ML-r2SCAN with HSE06 band edges predicts that a missing Mg atom (v(Mg)) in orthorhombic Na2Mg2(SO4)3 in Pbcn, No. 60 (under the most favorable growth conditions for the defect) (remark: further charges may be stable) has a defect formation energy at the valence band maximum (q = +2) of 3.3 eV. ML-r2SCAN+rVV10 with HSE06 band edges predicts that a missing S atom (v(S)) in trigonal ordered NaInTe1.5Se0.25S0.25 in P31m, No. 157 (under the most favorable growth conditions for the defect) (remark: further charges may be stable) has a defect formation energy at the valence band maximum (q = +2) of -0.1 eV. ML-r2SCAN with HSE06 band edges gives Pt on Er's site in NaErO2 in C2/c (in the growth that favours it most) (remark: further charges may be stable) a defect formation energy at the valence band maximum (q = +2) of -0.7 eV. ML-r2SCAN with HSE06 band edges predicts that La vacancy in CaLa2SnO6 in R3 (in the growth that favours it most) (remark: further charges may be stable) has a defect formation energy at the valence band maximum (q = +2) of 2.8 eV. ML-r2SCAN with HSE06 band edges predicts that Hf at the Ta position (Hf(Ta)) in monoclinic AlTaO4 (aluminum tantalum oxide) in C2/m, No. 12 (under the most favorable growth conditions for the defect) (remark: further charges may be stable) has a defect formation energy at the valence band maximum (q = +2) of 1.1 eV. ML-r2SCAN with HSE06 band edges predicts that N at the O position (N(O)) in triclinic Y4Hf3O12 (yttrium hafnium oxide) in P-1, No. 2 (under the most favorable growth conditions for the defect) (remark: further charges may be stable) has a defect formation energy at the valence band maximum (q = +2) of -1.7 eV. ML-r2SCAN with HSE06 band edges predicts that Ni at the Zn position (Ni(Zn)) in hexagonal ZnO (zinc oxide) in P63mc, No. 186 (under the most favorable growth conditions for the defect) (remark: further charges may be stable) has a defect formation energy at the valence band maximum (q = +2) of -0.4 eV. ML-r2SCAN with HSE06 band edges predicts that Mg on Y's site in Ba2YSbO6 in Fm-3m (in the growth that favours it most) (remark: further charges may be stable) has a defect formation energy at the valence band maximum (q = +2) of 0.1 eV. ML-r2SCAN with HSE06 band edges predicts that In at the P position (In(P)) in alpha-CdP2 (under the most favorable growth conditions for the defect) (remark: further charges may be stable) has a defect formation energy at the valence band maximum (q = +2) of 1.5 eV. ML-r2SCAN+rVV10 with HSE06 band edges gives Se on the Zn site (Se(Zn)) in cubic ordered Mg0.25Zn0.75Se in P-43m, No. 215 (under the most favorable growth conditions for the defect) (remark: further charges may be stable) a defect formation energy at the valence band maximum (q = +2) of 0.8 eV. ML-r2SCAN with HSE06 band edges gives an O self-interstitial (O(i)) in monoclinic YTaO4 (yttrium tantalum oxide) in P2/c, No. 13 (under the most favorable growth conditions for the defect) (remark: further charges may be stable) a defect formation energy at the valence band maximum (q = +2) of 1.1 eV. ML-r2SCAN with HSE06 band edges predicts that Fe at the Mg position (Fe(Mg)) in orthorhombic Mg2HgS3 (magnesium mercury sulfide) in Fdd2, No. 43 (under the most favorable growth conditions for the defect) (remark: further charges may be stable) has a defect formation energy at the valence band maximum (q = +2) of -1.1 eV. ML-r2SCAN+rVV10 with HSE06 band edges predicts that Sr on the S site (Sr(S)) in tetragonal SrBeS2 (strontium beryllium sulfide) in I-42d, No. 122 (under the most favorable growth conditions for the defect) (remark: further charges may be stable) has a defect formation energy at the valence band maximum (q = +2) of -0.9 eV. ML-r2SCAN with HSE06 band edges gives Ca on the U site (Ca(U)) in rhombohedral ordered Sr0.5Ca0.5UO4 in R-3m, No. 166 (under the most favorable growth conditions for the defect) (remark: further charges may be stable) a defect formation energy at the valence band maximum (q = +2) of 3.3 eV. ML-r2SCAN+rVV10 with HSE06 band edges predicts that a Cd self-interstitial (Cd(i)) in tetragonal ordered Mg0.2Cd0.8O in I-4, No. 82 (under the most favorable growth conditions for the defect) (remark: further charges may be stable) has a defect formation energy at the valence band maximum (q = +2) of -1.7 eV. ML-r2SCAN+rVV10 with HSE06 band edges predicts that Sn on the Hg site (Sn(Hg)) in tetragonal Hg2SnSe4 (mercury tin selenide) in I-4, No. 82 (under the most favorable growth conditions for the defect) (remark: further charges may be stable) has a defect formation energy at the valence band maximum (q = +2) of -0.9 eV. ML-r2SCAN with HSE06 band edges predicts that Ni at the Ca position (Ni(Ca)) in trigonal Ca2MgO3 (calcium magnesium oxide) in P-3m1, No. 164 (under the most favorable growth conditions for the defect) (remark: further charges may be stable) has a defect formation energy at the valence band maximum (q = +2) of -1.0 eV. ML-r2SCAN with HSE06 band edges predicts that Ag at the Mg position (Ag(Mg)) in trigonal CaMg2N2 (calcium magnesium nitride) in P-3m1, No. 164 (under the most favorable growth conditions for the defect) (remark: further charges may be stable) has a defect formation energy at the valence band maximum (q = +2) of 1.9 eV. ML-r2SCAN with HSE06 band edges predicts that Lu on the In site (Lu(In)) in triclinic Lu5InS9 (lutetium indium sulfide) in P-1, No. 2 (under the most favorable growth conditions for the defect) (remark: further charges may be stable) has a defect formation energy at the valence band maximum (q = +2) of 0.4 eV. ML-r2SCAN with HSE06 band edges gives V on Al's site in Al2GeO5 in P-1 (in the growth that favours it most) (remark: further charges may be stable) a defect formation energy at the valence band maximum (q = +2) of -4.0 eV. ML-r2SCAN with HSE06 band edges gives a Te self-interstitial (Te(i)) in monoclinic Bi2Te2O5(TeO3)2 (under the most favorable growth conditions for the defect) (remark: further charges may be stable) a defect formation energy at the valence band maximum (q = +2) of -1.0 eV. ML-r2SCAN+rVV10 with HSE06 band edges predicts that a Te self-interstitial (Te(i)) in monoclinic SiTeS in P21/c, No. 14 (under the most favorable growth conditions for the defect) (remark: further charges may be stable) has a defect formation energy at the valence band maximum (q = +2) of 0.5 eV. ML-r2SCAN with HSE06 band edges predicts that a missing O atom (v(O)) in monoclinic Ag2Ga2Te3O in C2, No. 5 (under the most favorable growth conditions for the defect) (remark: further charges may be stable) has a defect formation energy at the valence band maximum (q = +2) of 0.9 eV. ML-r2SCAN with HSE06 band edges predicts that vanadium at the Cu position in monoclinic Cu2HgSiTe2S2 in C2, No. 5 (under the most favorable growth conditions for the defect) (remark: further charges may be stable) has a defect formation energy at the valence band maximum (q = +2) of 1.0 eV.